Surrogate-model predictions

AuSn4 (010)/monoclinic HfO2 (11-1) junction
functional: surrogate r2SCAN+rVV10
remark: this method failed a lab check: work of separation
W_sep: 0.6 J/m^2

CoSi2 (110)/PdCu3 (110) junction
functional: surrogate r2SCAN+rVV10
W_sep: 3.54 J/m^2

CrB4 (100)/Ba3SnO (100) junction
functional: surrogate r2SCAN+rVV10
W_sep: 2.89 J/m^2

Fe3Al2Si4 (021)/ScPt (110) junction
functional: surrogate r2SCAN+rVV10
W_sep: 2.89 J/m^2

Pnma Sn2S3(001) on I-42m Cu2HgSiTe4(110)
functional: surrogate r2SCAN+rVV10
W_sep: 0.3 J/m^2

CuAl2 (211)/Pm (0001) junction
functional: surrogate r2SCAN+rVV10
W_sep: 2.71 J/m^2

In6S7 (001)/Sb2AsS2 (20-1) junction
functional: surrogate r2SCAN+rVV10
W_sep: 0.28 J/m^2

SnS (100)/RbCaF3 (110) junction
functional: surrogate r2SCAN+rVV10
W_sep: 0.37 J/m^2

R3m NiS(02-21) on P4/mmm TaRu(101)
functional: surrogate r2SCAN+rVV10
W_sep: 3.28 J/m^2

RuAl (110) deposited on HfC (110) (rock salt type)
functional: surrogate r2SCAN+rVV10
remark: this method has passed no lab check, and failed one on pairs that react
W_sep: 4.37 J/m^2

ZrB12 (100)/Ho (10-10) junction
functional: surrogate r2SCAN+rVV10
W_sep: 3.99 J/m^2

PbSe (111)/Bi2O2Se (103) junction
functional: surrogate r2SCAN+rVV10
W_sep: 0.39 J/m^2